{"formula": "amorphous Si0.5Sm0.5O1.27N0.32 on single-layer MoTe2", "xc": "ML-r2SCAN with hybrid band edges", "remark": "a learned potential made the glass; this method failed a lab check; 4f levels left out", "electron barrier [eV]": 2.29}